crystal	symmetry	method	electronic dielectric constant
PBrCl₂F₂	P1̄, #2	ML-HSE06 hybrid DFT	2.46